Compound; Symmetry; Method; Conduction-band effective mass [m_e]
TiMnCoSi; F-43m; ML-r²SCAN; 1.91
Br4 Fr1 Mn1 Tl1; Cmmm; ML-r²SCAN+U+rVV10; 0.85
UO2(H2PO2)2·H2O; P21/c; ML-r²SCAN+rVV10; 37
Ac6 Bi1 In2 S14; Pm; ML-r²SCAN; 3.3
Y2AgF7; R-3m; ML-r²SCAN; 0.70
BSe (boron monoselenide); Cmc21; ML-r²SCAN+rVV10; 0.42
CsLiSnS2; C2/m; ML-r²SCAN+rVV10; 0.53
Rb2 Se2; P-62m; ML-r²SCAN+rVV10; 0.41
Ge1 Ho2 O5; P21/c; ML-r²SCAN; 0.47
ordered Ga0.75Al0.25N; Cm; ML-HSE06 with spin-orbit coupling where it matters, over all directions; 0.237
Bi1 Ca4 N1 Se1; Cmcm; ML-r²SCAN; 0.34
Cu2GaPN4; I-42m; ML-HSE06 with spin-orbit coupling where it matters, over all directions; 0.48
Ba1 Ge4 La1 P7; P63mc; ML-r²SCAN; 0.33
B3 O7 Sb1; Cmcm; ML-r²SCAN; 0.70
C6H3Cl2OK; P21/c; ML-r²SCAN+rVV10; 4.4
GdTiNbO6; Pna21; ML-r²SCAN; 3.8
In3 Ni1 O6; Pa-3; ML-r²SCAN+U; 3.1
ordered Cd0.5Mg0.5Se; I-42d; ML-r²SCAN+rVV10; 0.179
Eu1 F13 Fe2 Ge1; C2/m; ML-r²SCAN+U; 29
Ta2O4(CO3); P2/m; ML-r²SCAN; 0.74
Cs2 Rb1 S4 U1; P2/m; ML-r²SCAN+rVV10; 7.2
Ag2 Al1 I1 O6; R3; ML-r²SCAN; 0.37
Sc2Ge2O7 (scandium digermanate); P43212; ML-r²SCAN+rVV10; 0.75
As4 Ba2 Cd1 H6 O16; P21/c; ML-r²SCAN; 0.50